# Properties predicted by machine learning for real and hypothetical materials (not calculations)

BaAu2F8 (I422, tetragonal) | ML-r2SCAN shifted to the HSE06 gap | Abbe number Vd: 47.7
Li2RhGdBr8 (I-4, tetragonal) | ML-r2SCAN shifted to the HSE06 gap | Abbe number Vd: 10.7
C6H10NdN3O11P2 (C2/c, monoclinic) | ML-r2SCAN+rVV10 shifted to the HSE06 gap | Abbe number Vd: 40.1
CsTlZnCl4 (P21/m, monoclinic) | ML-r2SCAN+rVV10 shifted to the HSE06 gap | Abbe number Vd: 31.0
Li3LaBr6 (C2) | ML-r2SCAN+rVV10 shifted to the HSE06 gap | Abbe number Vd: 34.4
LiCdCl3 (R-3, rhombohedral) | ML-r2SCAN+rVV10 shifted to the HSE06 gap | Abbe number Vd: 40.0
LiTbO2 (P21/c) | ML-r2SCAN shifted to the HSE06 gap | Abbe number Vd: 44.0
O8H5ClN4 (Cm) | ML-r2SCAN+rVV10 shifted to the HSE06 gap | Abbe number Vd: 39.2